Machine-learning estimates, not calculations

crystal	system	theory	result
monoclinic HfO2	(Nb_Hf + Zr_Hf) complex	ML-HSE06 hybrid DFT	pair binding energy for Nb_Hf^{•} + Zr_Hf^{×} -> (Nb_Hf–Zr_Hf)^{•} (> 0 is attractive) 0 eV
beta-N4Si3	(V_Si + Mn_i) complex	ML-estimated HSE06 hybrid DFT	pair binding energy for V_Si′′′ + Mn_i^{×} -> (V_Si–Mn_i)′′′ (> 0 is attractive) 4.36 eV